Predictions of a model fitted to DFT for possibly hypothetical materials (not simulated directly):

We ran ML-r2SCAN+rVV10 on monoclinic Ge4B4Te3Se9 (Cc) (temperature: 300) and found that its directionally averaged lattice thermal conductivity κl at 300 K for a monoisotopic composition (Peierls–Boltzmann equation, r2SCAN) is 1.14 W m-1 K-1.

We ran ML-r2SCAN on rhombohedral Ba2ScGaO5 (R-3m) and found that its directionally averaged lattice thermal conductivity κl at 300 K for a monoisotopic composition (Peierls–Boltzmann equation, r2SCAN) is 3.5 W m-1 K-1.

When monoclinic Sr2Zr3O8 (C2/m) (for T = 300 K) is calculated with ML-r2SCAN, the kL (no isotope scattering) is 6.2 W m-1 K-1.

We ran ML-r2SCAN+U on triclinic Fe8O9 (P1) (for T = 300 K) and found that its kL (no isotope scattering) is 4.4 W m-1 K-1.